Estimates, from a fitted model

For each compound: ML-estimated bandgap [eV]; ML-estimated thermal conductivity k [W/(m K)]; ML-estimated polycrystalline Young's modulus [GPa]; ML-estimated bulk modulus K [GPa]
Al1.0425In1.0425S3, 2.83, 1.46, 50, 37.0
Gd0.8La0.2CrO3, 3.15, 3.25, 250, 199
LiP2Br3O13, 4.78, 1.47, 43, 26.2
Ba0.99Cd0.01PS3, 4.26, 1.09, 38, 30.3
NiI3H, 1.84, 1.47, 24, 15.7
SnNd3NaTe7 (P63), 1.03, 0.63, 49, 38.3
Rb2Ir(IO3)6 (R-3), 2.17, 1.11, 39, 28.8
In0.85B0.15Sb, 0.23, 3.07, 59, 54
RbEr2Ag3Se5, 1.78, 0.64, 58, 48.3
GdKSe2, 3.10, 2.30, 56, 38.0
GeSe0.5S1.5, 2.84, 3.21, 28, 16.4
Nd3Se8Si2I, 2.12, 0.64, 57, 45.1
ZnSc2BaO5, 4.57, 2.53, 180, 133
Ba2As2S3O2, 2.62, 1.17, 45, 32.0
Zr3Rb3N11, 2.58, 3.49, 69, 48.3
Co0.4Zn0.6Br2, 3.77, 1.48, 23, 17.2